Properties predicted by machine learning (not first-principles results):

a-B0.63Al0.31Y0.06ON0.33 / ML-r2SCAN with HSE06's shift (remark: a learned potential made the glass; this method failed a lab check) / estimated Tauc gap 5.3 eV
SBr (C2/m), (20-1)-oriented surface / ML-r2SCAN+rVV10 / ionization energy 6.3 eV
Al0.625Ga0.375As0.0625Sb0.9375/Zn0.625Cd0.375S0.0625Se0.9375 interface on InP(001) / ML-HSE06+SOC (remark: this method failed a lab check) / electron barrier from the first layer into the second -0.7 eV
Te4Bi (R-3m), (01-15)-oriented surface / ML-r²SCAN / work function 4.5 eV
rocksaline MgWN2, N vacancy / ML-r2SCAN with HSE06 band edges (remark: further charges may be stable) / transition level above valence band (+1/0) 0.4 eV
a-Mg70N30 / ML-r²SCAN (remark: a learned potential made the glass) / formation energy -0.6 eV/atom
In0.4375Ga0.5625As/Cd0.4375Mg0.5625S interface on GaAs(001) / ML-HSE06+SOC (remark: this method failed a lab check) / hole barrier from the first layer into the second 2.1 eV
In0.6875Ga0.3125As0.625P0.375/In0.3125Ga0.6875As0.9375P0.0625 interface on InP(110) / ML-HSE06+SOC (remark: this method failed a lab check) / electron barrier from the first layer into the second -0.1 eV
InAs0.375P0.625/GaAs0.0625Sb0.9375 on InP(001) / ML-HSE06+SOC (remark: this method failed a lab check) / electron barrier from the first layer into the second 0.7 eV
a-SiO0.44N1.04/silicon / ML-r2SCAN with hybrid band edges (remark: a learned potential made the glass; this method failed a lab check) / electron barrier 2.1 eV
a-AlO0.6P0.6/gallium nitride / ML-r2SCAN with hybrid band edges (remark: a learned potential made the glass; this method failed a lab check) / electron barrier 1.7 eV
a-HfO2 with an YMg metal gate / ML-r²SCAN (remark: a learned potential made the glass; this method failed a lab check) / effective work function 3.3 eV
BeGaAl2SiN5 (C2221) / ML-r²SCAN / energy of formation -1.3 eV/atom
Li2CaGeSe4 (I-42m), F on Se's site, in the growth that favours it most / ML-r2SCAN+rVV10 with HSE06 band edges (remark: further charges may be stable) / formation energy with Fermi level in mid gap 1.6 eV
Nb2W4Mg3C3 (C2/c) / ML-r²SCAN / plasma frequency 2.8 eV
LiBNH5 (Aem2), temperature: 300 / ML-r²SCAN / mean lattice thermal conductivity with one isotope of each element at 300 K by the Boltzmann equation in r2SCAN 4 W/(m K)
a-SiO2/a-HfO2 interface with Ac–Ba oxide interlayer (cation ratio 75:25) / ML-r²SCAN (remark: a learned potential made the glass; this method failed a lab check; the HfO2 is largely crystalline) / threshold shift -0.83 V
Ba2Na3Tl3Si3O11 (R-3m), at T = 300 K / ML-r²SCAN / isotopically pure lattice thermal conductivity 0.9 W/(m K)
Pt5Au3 (Pbam), (121)-oriented surface / ML-r²SCAN / surface energy 1.4 J/m2
Th4Mg3Ge2 (Amm2) / ML-r²SCAN / estimated band gap 0.0 eV
body-centered cubic Ti, Mg in dilute solid solution / ML-r²SCAN / heat of solution from its element 0.6 eV
Be3B2C (Pnma), C vacancy hopping, path: the easiest / ML-r2SCAN on a learned potential's paths / migration barrier 2.8 eV
Zr2TlGaWO9 (Cm) / ML-r²SCAN / mean electron mass 2.4 m_e
CaP4 (P21/c), Ca vacancy hopping, ion charge: 2, path: the easiest / ML-HSE06 on a learned potential's paths / migration barrier 1.2 eV